compound & space group & case & method & E$_{vac}$ − E$_F$ [eV] \\
\hline
BaZn$_3$Al$_2$ intermetallic & Cmcm & (001) surface plane & ML-r²SCAN & 3.30 \\
Tb$_2$AsCo$_3$(10$\bar{1}$7) & R$\bar{3}$m & - & ML-r²SCAN & 3.17 \\
Zr$_3$Sc$_7$W$_2$N$_{10}$ (zirconium scandium tungsten nitride) & P$\bar{3}$1m & (10$\bar{1}$3) surface plane & ML-r²SCAN & 2.95 \\
U$_2$Pt$_2$Ga intermetallic & P4/mbm & (201) surface plane & ML-r²SCAN & 3.35 \\